Machine-learning estimates for real and hypothetical materials (not calculations):

a-SnSiZnOx (Sn:Si:Zn = 69:20:11); ML-r²SCAN+rVV10 (remark: a learned potential made the glass); modulus of elasticity in tension: 107 GPa
a-Sb–Se–S (25 at.% Sb, 73 at.% Se and 2 at.% S); ML-r²SCAN+rVV10 (remark: a learned potential made the glass); modulus of elasticity in tension: 17.6 GPa
amorphous Si32In24Al24Sn20 oxide; ML-r²SCAN+rVV10 (remark: a learned potential made the glass); mass per unit volume: 4.50 g/cm^3
1L-BiOBr on a Pb(100) electrode; ML-r²SCAN+rVV10 with HSE06 band edges (remark: this method failed a lab check); electron Schottky barrier: -0.40 eV
Cd₂(CN₂)Cl₂ [P2₁/c, No. 14]; ML-r2SCAN; electron band mass: 0.45 m0
CsCe₂As₃ [P3̄m1, No. 164]; ML-r2SCAN; ε_elec from r2SCAN: 12.3
FeGe6B3Au3O20 [Pmmn]; ML-r2SCAN; enthalpy of formation: -1.60 eV atom⁻¹
β-YF3-structured YF₃(111)–Pt(111) interface; ML-r²SCAN+rVV10 (remark: this method failed a lab check); reversible work per unit area to separate the interface into two free surfaces: 0.58 J/m2
amorphous Si60Y17Ta14Hf9 oxide; ML-r2SCAN (remark: a learned potential made the glass); energy of formation per atom: -3.09 eV atom⁻¹
CsYSiS₄ [P2₁/m, No. 11]; ML-r²SCAN+rVV10; predicted bandgap energy: 2.99 eV
CeCu₂P₂ [P3̄m1, No. 164]; ML-r²SCAN+rVV10 (remark: without LO-TO splitting); highest Γ-point phonon frequency: 321 1/cm
Y₃Si₂O₆Cl₅ [C2/m, No. 12], Oᵢ; ML-r²SCAN with HSE06 band edges (remark: further charges may be stable); transition level ε(0/1-) measured from the VBM: 2.79 eV
P₂Se₅ [C2/m, No. 12]; ML-r²SCAN+rVV10; effective hole mass: 1.15 m0
Pm-3m VIr3(111) on R-3m GaGeTe(0001); ML-r²SCAN+rVV10 (remark: this method failed a lab check); work per unit area to separate the interface into two free surfaces: 1.15 J/m2
ZnSnF₆(011̄2) [R3̄] covered by TiN(100) [Fm3̄m]; ML-r²SCAN+rVV10 with HSE06 band edges (remark: this method failed a lab check); electron Schottky barrier: 0.36 eV
LaRh₄B₄ [P4₂/nmc, No. 137], vacancy-mediated B self-diffusion, path: the easiest; ML-r²SCAN on a learned potential's paths; migration energy: 2.00 eV
Sr3MnGe2O8 [P-3m1]; ML-r²SCAN+U; effective hole mass: 5.2 m0
amorphous Si76B24 oxynitride with 46% N; ML-r²SCAN+rVV10 (remark: a learned potential made the glass); mass per unit volume: 2.49 g/cm^3
BZr₄N [C2/c, No. 15]; ML-r2SCAN; shear modulus of elasticity: 71 GPa
La3CoAl2O9 [P-3m1]; ML-r²SCAN+U (remark: without LO-TO splitting); highest Γ-point phonon frequency: 798 1/cm
Na₃TlSe₃ [P2₁/c, No. 14]; ML-r²SCAN+rVV10; electron band mass: 0.32 m0
CaGa2O4 [Imma], Si on Ga's site; ML-r²SCAN with HSE06 band edges (remark: further charges may be stable); transition level ε(0/1-) measured from the VBM: 4.30 eV
Ag(001) on Si-ended RuSi(111) (caesium chloride structure); ML-r²SCAN+rVV10 (remark: this method failed a lab check); reversible work per unit area to separate the interface into two free surfaces: 2.21 J/m2
Bi6AtO12 [R-3], (01-12) surface; ML-RPBE; E_ads(N) from RPBE: 2.19 eV